A fitted model's guesses (not calculations):

With ML-r2SCAN+U shifted to the HSE06 gap, we obtain for CuSrMn3O8 (Cm, monoclinic) an optical absorption coefficient for vertical transitions at a wavelength of 589 nm of 0.0 per μm.
With ML-r2SCAN shifted to the HSE06 gap, we obtain for cesium dihydrogen phosphate (CsH2PO4) (P2_1/c, monoclinic) an optical absorption coefficient for vertical transitions at a wavelength of 589 nm of 0.0 per μm.
With ML-r2SCAN shifted to the HSE06 gap, we obtain for Hf2Pd2TaBi (I-42d, tetragonal) an optical absorption coefficient for vertical transitions at a wavelength of 589 nm of 46.7 per μm.
Calculations on Na2LiF6 (P2_1/c, monoclinic) with ML-r2SCAN shifted to the HSE06 gap yield an optical absorption coefficient for vertical transitions at a wavelength of 589 nm of 0.0 per μm.
Calculations on Tl2V3Cl8 (C2/m) with ML-r2SCAN+U+rVV10 shifted to the HSE06 gap yield an optical absorption coefficient for vertical transitions at a wavelength of 589 nm of 0.0 per μm.
Calculations on PbInClF2 (P21/m) with ML-r2SCAN+rVV10 shifted to the HSE06 gap yield an optical absorption coefficient for vertical transitions at a wavelength of 589 nm of 0.0 per μm.
With ML-r2SCAN shifted to the HSE06 gap, we obtain for Rb4B9Se9 (P-1, triclinic) an optical absorption coefficient for vertical transitions at a wavelength of 589 nm of 0.0 per μm.
With ML-r2SCAN+rVV10 shifted to the HSE06 gap, we obtain for RhOCl (P3m1, trigonal) an optical absorption coefficient for vertical transitions at a wavelength of 589 nm of 0.0 per μm.
With ML-r2SCAN shifted to the HSE06 gap+SOC, we obtain for K3HTe (P-4, tetragonal) an optical absorption coefficient for vertical transitions at a wavelength of 589 nm of 0.0 per μm.
Calculations on Ac(CO3)F (P-62m) with ML-r2SCAN shifted to the HSE06 gap yield an optical absorption coefficient for vertical transitions at a wavelength of 589 nm of 0.0 per μm.
With ML-r2SCAN+rVV10 shifted to the HSE06 gap, we obtain for ZnV2Si21O48 (C2, monoclinic) an optical absorption coefficient for vertical transitions at a wavelength of 589 nm of 0.0 per μm.
Calculations on LaTlGeF2 (P3m1, trigonal) with ML-r2SCAN+rVV10 shifted to the HSE06 gap yield an optical absorption coefficient for vertical transitions at a wavelength of 589 nm of 30.8 per μm.